Estimates for ideal, clean interfaces

Crystal	Theory	Remark	Work of interfacial separation [J/m²]
cubic Ti₂C(100)/cubic MgSe(100) junction	estimated r²SCAN+rVV10	this method failed a lab check: work of separation	1.2
Pm-3m ErMg(111) on Pm-3m HoTl(111)	estimated r²SCAN+rVV10	-	2.6
Cmcm HfSi2(001) on P-62m Pd2Si(11-21)	estimated r²SCAN+rVV10	-	2.8
cubic VN(100)/monoclinic ZrO₂(110) junction	estimated r²SCAN+rVV10	this method failed a lab check: work of separation	1.4